Values estimated by a neural network for materials that may not exist (not first-principles results).

When V3CoAs2 (P-4m2, no. 115) is calculated with ML-DFT-r2SCAN, the maximum Drude plasma frequency is 2.11 eV. We ran ML-DFT-r2SCAN on Sr2PbO3 (Cmc21) and found that its largest longitudinal piezoelectric charge coefficient is 17.3 pC/N.